# A fitted model's guesses for known or invented materials (not simulated directly)

With ML-r²SCAN with HSE06 band edges, we obtain for NbSi2 on β-Ga2O3 (100) (remark: this method failed a lab check) a Schottky barrier height for electrons of 0.41 eV.
With ML-r²SCAN with HSE06 band edges, we obtain for YGa6 on Si (110) (remark: this method failed a lab check) a Schottky barrier height for electrons of 0.51 eV.
Calculations on CaAl2 on ZnTe (110) with ML-r²SCAN with HSE06 band edges (remark: this method failed a lab check) yield a Schottky barrier height for electrons of 0.75 eV.
With ML-r²SCAN with HSE06 band edges, we obtain for Pt7Cu on β-Ga2O3 (001) (remark: this method failed a lab check) a Schottky barrier height for electrons of 1.47 eV.
Calculations on La3In on AlN (0001) with ML-r²SCAN with HSE06 band edges (remark: this method failed a lab check) yield a Schottky barrier height for electrons of 2.36 eV.
Calculations on Pd2Ge on GaN(000-1) with ML-r²SCAN with HSE06 band edges (remark: this method failed a lab check) yield a Schottky barrier height for electrons of 2.19 eV.
With ML-r²SCAN with HSE06 band edges, we obtain for Pt3In on Si (111) (remark: this method failed a lab check) a Schottky barrier height for electrons of 0.72 eV.
Calculations on NbZn3 on CdZnTe2 (001) with ML-r²SCAN with HSE06 band edges (remark: this method failed a lab check) yield a Schottky barrier height for electrons of 0.74 eV.
Calculations on WSi2 on F-terminated diamond (110) with ML-r²SCAN with HSE06 band edges (remark: this method failed a lab check) yield a Schottky barrier height for electrons of 1.35 eV.
Calculations on FeB4 on SiGe (110) with ML-r²SCAN with HSE06 band edges (remark: this method failed a lab check) yield a Schottky barrier height for electrons of 0.65 eV.
Calculations on HfN on 3C-SiC(110) with ML-r²SCAN with HSE06 band edges (remark: this method failed a lab check) yield a Schottky barrier height for electrons of 0.54 eV.
Calculations on YSe on c-BN (001) with ML-r²SCAN with HSE06 band edges (remark: this method failed a lab check) yield a Schottky barrier height for electrons of 3.30 eV.
With ML-r²SCAN with HSE06 band edges, we obtain for Yb3Ge5 on AlGaN2 (0001) (remark: this method failed a lab check) a Schottky barrier height for electrons of 1.62 eV.
Calculations on ScCu2Ga on GaAs (100) with ML-r²SCAN with HSE06 band edges (remark: this method failed a lab check) yield a Schottky barrier height for electrons of 0.29 eV.
Calculations on ErH2 on AlGaN2 (0001) with ML-r²SCAN with HSE06 band edges (remark: this method failed a lab check; 4f levels left out) yield a Schottky barrier height for electrons of 1.03 eV.
Calculations on Nb2Se on CdZnTe2 (110) with ML-r²SCAN with HSE06 band edges (remark: this method failed a lab check) yield a Schottky barrier height for electrons of 0.69 eV.
With ML-r²SCAN with HSE06 band edges, we obtain for ScAg on AlGaAs2(110) (remark: this method failed a lab check) a Schottky barrier height for electrons of 0.67 eV.
With ML-r²SCAN with HSE06 band edges, we obtain for Be5Au on CdTe (110) (remark: this method failed a lab check) a Schottky barrier height for electrons of -0.02 eV.
Calculations on PdSi on O-terminated diamond (110) with ML-r²SCAN with HSE06 band edges (remark: this method failed a lab check) yield a Schottky barrier height for electrons of 3.32 eV.
Calculations on NbGa3 on Ga2AsP(001) with ML-r²SCAN with HSE06 band edges (remark: this method failed a lab check) yield a Schottky barrier height for electrons of 0.99 eV.
With ML-r²SCAN with HSE06 band edges, we obtain for NbZn3 on diamond (111) (remark: this method failed a lab check) a Schottky barrier height for electrons of 4.14 eV.
With ML-r²SCAN with HSE06 band edges, we obtain for ScAu on ZnTe (110) (remark: this method failed a lab check) a Schottky barrier height for electrons of 0.82 eV.
With ML-r²SCAN with HSE06 band edges, we obtain for ScP on Cd2SeTe (001) (remark: this method failed a lab check) a Schottky barrier height for electrons of 0.10 eV.
With ML-r²SCAN with HSE06 band edges, we obtain for Pd2Si on SiGe (100) (remark: this method failed a lab check) a Schottky barrier height for electrons of 0.76 eV.